Neural-network predictions for materials that may not exist (not simulated directly):

formula	space group	functional	predicted band gap [eV]
intermetallic ZrWFe4Al2	R3m	ML-hybrid DFT (HSE06)	0.00
cerium rhodium boride (CeRh4B4)	P42/n	ML-hybrid DFT (HSE06)	0.00
CaLa6NbI12	R-3	ML-hybrid DFT (HSE06)	0.42
BaSc4Cu2N4	P4/ncc	ML-hybrid DFT (HSE06)	0.00
calcium potassium sulfide (CaK3S6)	P6322	ML-hybrid DFT (HSE06)	2.06
Be9Zn3Hg4Se16	P3	ML-G0W0 with spin-orbit coupling	2.57
AgZrHCl6	I4/mmm	ML-hybrid DFT (HSE06)	3.43
manganese strontium chloride (MnSrCl4)	C2/m	ML-hybrid DFT (HSE06)	5.30
Sn5ZrAl23GdO48	Pm	ML-hybrid DFT (HSE06)	4.96
gadolinium zirconium niobium oxide (GdZr6NbO16)	P1	ML-hybrid DFT (HSE06)	4.87
copper tin fluoride (CuSnF5)	C2/c	ML-hybrid DFT (HSE06)	0.91
HfZr2Cd12Ru15O48	C2/m	ML-hybrid DFT (HSE06)	1.45
Cs3Cd2VSe6	C2/c	ML-hybrid DFT (HSE06)	1.61
BaSi2PN5	I-4m2	ML-GW (G0W0 from r2SCAN)	5.10
lead zirconium selenide (PbZrSe3)	R3	ML-HSE06+D3	1.32
C18H12N2O4	P-1	ML-hybrid DFT (HSE06)	2.99